ML-r2SCAN predicts that Be<sub>2</sub>ZnNi<sub>8</sub>P<sub>6</sub>Pd in P31m, No. 157 has a hyperbolic bandwidth of 0.000 eV.

ML-r2SCAN predicts that AlFe<sub>2</sub>CuN (aluminum iron copper nitride) in P4/mmm, No. 123 has a hyperbolic bandwidth of 0.000 eV.